Cr_{As} in Hg2As3Br (C2/c) was studied in an ML model of the study of a defect (r2SCAN+rVV10, against HSE06's band edges) (remark: further charges may be stable), where its mid-gap defect formation energy in the most favourable chemical-potential limit equals 2.03 eV.
Manganese dissolved at low concentration in Ir (iridium) (Fm-3m) was studied in ML-DFT-r2SCAN, where its heat of solution ΔH_sol from the pure element equals -0.92 eV.